Approximate values from a learned model for real and hypothetical materials (not simulated directly).

When N vacancy (V_N) diffusion in PN (space group P-6m2) (path: the easiest) is calculated with ML-r2SCAN on a learned potential's paths, the migration energy is 1.79 eV.